However they are worded, all statements below give machine-learned estimates of the named method's results, not calculations or measurements. Some random noise has been added.

The entry for the Ga-on-Te substitution paired with an adsorbed Ag atom at nearest-neighbour distance in ML MoTe2 records the ML-hybrid DFT (HSE06) binding energy (separated minus paired, all defects neutral) as 1.70 eV.
In ML-hybrid DFT (HSE06), the binding energy (neutral defects, > 0 is attractive) associated with Bi on O's site next to interstitial Cl in rutile TiO2 (P42/mnm) is about 3.7 eV.
The ML-hybrid DFT (HSE06) result for the pairing energy for neutral pair from neutral constituents (positive if bound) of the Ptᵢ-Moᵢ complex in GaAs is 0.70 eV.
The ML-hybrid DFT (HSE06) result for the pair binding energy (neutral defects, > 0 is attractive) of an Au–Ti defect pair (Au$_{i}$–Ti$_{i}$) in antiferrodistortive strontium titanium trioxide is 2.1 eV.
In this work, the pair binding energy (positive means attraction) for neutral pair from neutral constituents for an O vacancy defect complexed with Fe at the Sc position in C-type scandium(III) oxide at the ML-hybrid DFT (HSE06) level is 1.27 eV.
As for O on Sb's site next to interstitial Ta in zinc-blende GaSb (F-43m), the binding energy (positive if they attract) (between neutral defects) with ML-hybrid DFT (HSE06) comes out at 2.7 eV.
[ML-hybrid DFT (HSE06)] The pairing energy (positive = bound) for neutral defects for F on As's site next to Hf on B's site in cubic BAs (F-43m) is 3.26 eV.
Our ML-hybrid DFT (HSE06) estimate of the E_bind for neutral defects (isolated defects minus complex) for Cr on Al's site next to interstitial Cl in wurtzite AlN (P63mc) is 1.12 eV.
The value we adopt for the ML-hybrid DFT (HSE06) pair binding strength (energy by which the neutral pair lies below its separate neutral constituents) of the Mo monovacancy with the B_Te substitutional defect as its nearest neighbour in ML MoTe2 is 0.85 eV.
What does ML-hybrid DFT (HSE06) give for the binding energy (positive if they attract) (between neutral defects) of substitutional Si on the N site paired with substitutional vanadium on the Al site in wurtzite AlN? about 5.25 eV.
Question: For Be on Ge's site next to interstitial Ru in rutile GeO2 (P42/mnm), what is the association energy (positive means attraction) for neutral pair from neutral constituents in ML-hybrid DFT (HSE06)? Answer: 5.87 eV.
We consider the vacancy-cadmium pair (V_O–Cd_Sr) in antiferrodistortive SrTiO3, for which the ML-hybrid DFT (HSE06) binding energy of the complex (neutral defects, energy cost of separating the pair) is about 0.8 eV.
If you need the pair binding energy (positive if bound) for neutral pair from neutral constituents for Cl on O's site next to Zn on Zr's site in monoclinic ZrO2 (P21/c), ML-hybrid DFT (HSE06) gives 5.41 eV.
Within the ML-hybrid DFT (HSE06) approximation, the binding energy (cost of moving the two defects far apart, all species neutral) for the nearest-neighbour pair of a single Sb atom replacing Se and the Hf-on-Mo substitution in ML MoSe2 takes the value 0.9 eV.
Q: What is the ML-hybrid DFT (HSE06) Eb for neutral defects (isolated defects minus complex) for a vacancy of O next to interstitial Ni in rutile TiO2 (P42/mnm)? A: 0.5 eV.
